Neural-network predictions (not simulated directly):

We ran ML-DD-RSH-CAM on a Cr dopant on a Ge site in cubic RuGe in P2_13 (remark: further charges may be stable) and found that its (0/-1) charge transition level above the VBM is 0.3 eV.